Properties predicted by machine learning for possibly hypothetical materials:

Calculations on the Al0.8125Ga0.1875As0.8125P0.1875–Al0.4375Ga0.5625As0.25P0.75 heterointerface on a (110) GaAs substrate with ML-HSE06 + SOC (remark: this method failed a lab check) yield a band offset CBM(Al0.4375Ga0.5625As0.25P0.75) − CBM(Al0.8125Ga0.1875As0.8125P0.1875) of 0.01 eV.